It is well established that the ML-estimated enthalpy of formation of U2GeH4O10 is -2.26 eV/atom.